Estimates for ideal, clean interfaces

ML-predicted r2SCAN+rVV10 gives Pm-3m PrHg(111) on P213 RuSi(110) (remark: this method failed a lab check: work of separation) a work of separation of 3.02 J/m².

ML-predicted r2SCAN+rVV10 gives Co(0001) on NbSi2(0001) (C40 structure) (remark: this method has passed no lab check, and failed one on pairs that react) a work of separation of 4.26 J/m².

ML-predicted r2SCAN+rVV10 gives a cubic NaCl(110)/tetragonal SnO2(110) stack a work of separation of 0.73 J/m².

ML-predicted r2SCAN+rVV10 predicts that Cmcm CaAg(010) on Pm-3m CoGa(110) has a work of separation of 1.95 J/m².

ML-predicted r2SCAN+rVV10 gives an orthorhombic Fe3C(110)/hexagonal NbN(10-10) stack a work of separation of 2.86 J/m².

ML-predicted r2SCAN+rVV10 predicts that Pm-3m TiRe(111) on P3221 SiO2(10-10) (remark: this method failed a lab check: work of separation) has a work of separation of 3.41 J/m².

ML-predicted r2SCAN+rVV10 predicts that a cubic ScNiBi(110)/cubic ScPdSb(100) stack has a work of separation of 1.68 J/m².

ML-predicted r2SCAN+rVV10 predicts that a tetragonal Pd4Se(001)/cubic ThGe(100) stack has a work of separation of 3.33 J/m².

ML-predicted r2SCAN+rVV10 predicts that Pnnm FeSe2(010) on Pnnm OsSb2(010) has a work of separation of 0.77 J/m².

ML-predicted r2SCAN+rVV10 gives a hexagonal Pt2Si3(10-10)/cubic ZrRh3(100) stack a work of separation of 4.3 J/m².

ML-predicted r2SCAN+rVV10 predicts that a cubic VN(100)/cubic ScAs(100) stack has a work of separation of 1.11 J/m².

ML-predicted r2SCAN+rVV10 predicts that a TiSi2(010) (Fddd)/cubic FeNi3(111) stack has a work of separation of 4.15 J/m².

ML-predicted r2SCAN+rVV10 gives a cubic Nb(110)/cubic SrTe(100) stack (remark: this method failed a lab check: work of separation) a work of separation of 1.11 J/m².

ML-predicted r2SCAN+rVV10 predicts that a trigonal Ni2In3(0001)/tetragonal La2BiO2(101) stack has a work of separation of 1.44 J/m².

ML-predicted r2SCAN+rVV10 predicts that a trigonal SrZn2As2(0001)/cubic ZnTe(111)B stack has a work of separation of 0.85 J/m².

ML-predicted r2SCAN+rVV10 gives P63/mmc Mg(0001) on P42/mnm IrO2(110) a work of separation of 3.56 J/m².